Learned estimates of DFT results for known or invented materials (not first-principles results).

Formula & Space group & Method & Remark & Minimum lattice thermal conductivity [W/(m K)] \\
\hline
Fe-Cu-Pt-Rh compound Fe3Cu3PtRh & P-3c1 & ML-DFT-r2SCAN & probably metallic, and in good metals electrons carry most of the heat & 1.0 \\